Crystal & Symmetry & System & Method & Result \\
\hline
monoclinic LuBrF₈ & P2₁/m & - & ML-DFT-r2SCAN & m_e* (DOS) 7.7 m_e \\
hexagonal ScW₂AlC₂ & P6₃/mmc & - & ML-DFT-r2SCAN & density of states at the Fermi energy including spin-orbit interaction 0.433 per eV per atom \\
Pu5Sb4Te & I4/m & - & ML-r2SCAN+rVV10 & highest lattice vibrational frequency 147 cm⁻¹ \\
tetragonal NiBSbO₄(310) surface & P4/mbm & from the bulk band edges & ML-DFT-r2SCAN & EA 3.61 eV \\